ML-r2SCAN+rVV10 predicts that KAl₂GeAs in P3m1 has a predicted band-gap energy of 0.48 eV.